1. K2Cu(NO3)4 (No. 189), potassium vacancy migration, ion charge: 1, path: the easiest: ML-HSE06 on a learned potential's paths migration barrier 0.56 eV